Neural-network predictions (not simulated directly)

At the ML-r²SCAN+rVV10 level, (SnO2)0.864(Ta2O5)0.136 glass (remark: a learned potential made the glass) shows a Young's modulus of 119 GPa.
At the ML-DFT-r2SCAN level, glassy Mo75Hf25 (remark: a learned potential made the glass; the modulus is about 15% above a fully relaxed glass's) shows a Young's modulus of 132 GPa.
According to ML-r²SCAN+rVV10, Si40O8H52 glass (at.%, 1.886 g/cm3) (remark: a learned potential made the glass) has a Young's modulus of 45.6 GPa.
According to ML-r²SCAN+rVV10, amorphous Zr63Sc24Al13 oxynitride with 26% N (remark: a learned potential made the glass) has a Young's modulus of 147 GPa.
According to ML-r²SCAN+rVV10, (TiO2)0.81(HfO2)0.1(WO3)0.09 glass (remark: a learned potential made the glass) has a Young's modulus of 113 GPa.
At the ML-r²SCAN+rVV10 level, amorphous Mo45La39Zr16 oxynitride with 36% N (remark: a learned potential made the glass) shows a Young's modulus of 91 GPa.
According to ML-r²SCAN+rVV10, (WO3)0.7(HfO2)0.3 glass (remark: a learned potential made the glass) has a Young's modulus of 47.2 GPa.
At the ML-r²SCAN+rVV10 level, Bi26In11Te44Se19 glass (at.%) (remark: a learned potential made the glass) shows a Young's modulus of 23.6 GPa.
According to ML-r²SCAN+rVV10, (SiO2)0.621(B2O3)0.228(P2O5)0.152 glass (remark: a learned potential made the glass) has a Young's modulus of 48.5 GPa.
According to ML-r²SCAN+rVV10, Hf0.57Zr0.31B0.12O1.51N0.29 glass (remark: a learned potential made the glass) has a Young's modulus of 144 GPa.
At the ML-r²SCAN+rVV10 level, Y35Sb12Te19S34 glass (at.%) (remark: a learned potential made the glass) shows a Young's modulus of 46.0 GPa.
At the ML-r²SCAN+rVV10 level, Mo22As3Se75 glass (at.%) (remark: a learned potential made the glass) shows a Young's modulus of 24.3 GPa.